Machine-learning estimates, not calculations

We ran ML-r²SCAN+rVV10 on the orthorhombic ZrGe2 (010)/tetragonal TaO2 (110) interface and found that its work of separation W_sep is 1.91 J/m^2. When the cubic LaZn (100)/monoclinic ZrS3 (001) interface is calculated with ML-r²SCAN+rVV10 (remark: this method failed a lab check: work of separation), the work of separation W_sep is 2.42 J/m^2. We ran ML-r²SCAN+rVV10 on Pm-3m CsCl(110) on I41/a BaAu2O4(110) and found that its work of separation W_sep is 0.31 J/m^2. When the tetragonal Ta2B (101)/tetragonal Mn3Ga (001) interface is calculated with ML-r²SCAN+rVV10, the work of separation W_sep is 3.92 J/m^2. We ran ML-r²SCAN+rVV10 on the cubic LaS (100)/cubic Ir3Ge7 (110) interface and found that its work of separation W_sep is 1.75 J/m^2. When R-3m B13C2(01-15) on P6/mmm TaB2(0001) is calculated with ML-r²SCAN+rVV10, the work of separation W_sep is 4.59 J/m^2. When Pnnm Pd2B(010) on Im-3m W(110) is calculated with ML-r²SCAN+rVV10, the work of separation W_sep is 4.45 J/m^2. We ran ML-r²SCAN+rVV10 on the tetragonal InBi (001)/tetragonal MnAl (001) interface and found that its work of separation W_sep is 1.57 J/m^2. When Nb (110) bonded to Pt-terminated PtCoO2 (0001) is calculated with ML-r²SCAN+rVV10 (remark: this method has passed no lab check, and failed one on pairs that react), the work of separation W_sep is 6.67 J/m^2. We ran ML-r²SCAN+rVV10 on the cubic ZrB12 (111)/hexagonal BeO (0001)A interface (remark: this method failed a lab check: work of separation) and found that its work of separation W_sep is 3.16 J/m^2. We ran ML-r²SCAN+rVV10 on the Cu3Au-type NbIr3 (110)/orthorhombic Ru2Si (001) interface and found that its work of separation W_sep is 5.95 J/m^2. When the ε-Cu15Si4 (110)/cubic MgAg (110) interface is calculated with ML-r²SCAN+rVV10, the work of separation W_sep is 2.61 J/m^2.